Estimates for ideal, clean interfaces

| Formula | Functional | Remark | Work of separation [J/m²] |
|---|---|---|---|
| cubic CoSi$_2$ (110) on hexagonal Nb$_2$AlC (0001) | estimated r²SCAN+rVV10 | - | 4.86 |
| monoclinic CoGe (001) on tetragonal BiOF (001) | estimated r²SCAN+rVV10 | this method failed a lab check: work of separation | 1 |
| hexagonal Al$_5$C$_3$N (0001) on rhombohedral TlBiTe$_2$ (0001) | estimated r²SCAN+rVV10 | - | 0.49 |
| tetragonal Ti$_4$O$_5$ (001) on cubic TaN (100) | estimated r²SCAN+rVV10 | - | 1.76 |